the ordered Ga0.5Al0.5Sb(102) surface in I-42d was studied in ML-DFT (r2SCAN), where its surface energy equals 0.62 J/m².